Machine-learning estimates, not calculations

When P-4m2 AlInAs2(100) [zincblende (110)] covered by F-43m CdS(110) is calculated with ML-estimated r2SCAN+rVV10, the work of separation is 1.58 J/m².

When R-3m PtCoO2(01-12) covered by P6_3/mmc Cr2AlC(10-10) is calculated with ML-estimated r2SCAN+rVV10, the work of separation is 2.58 J/m².